Learned estimates of DFT results:

## KBiV4O12 (P2_1/c)
ML-r2SCAN shifted to the HSE06 gap results
refractive-index anisotropy at 589 nm: 0.074

## Na2LiEr3O6 (R-3m)
ML-r2SCAN shifted to the HSE06 gap results
refractive-index anisotropy at 589 nm: 0.067

## NaBaCoF6 (P2_1/c)
ML-r2SCAN+U shifted to the HSE06 gap results
refractive-index anisotropy at 589 nm: 0.0232

## Sr2CaP2 (Ibam)
ML-r2SCAN+rVV10 shifted to the HSE06 gap results
refractive-index anisotropy at 589 nm: 0.183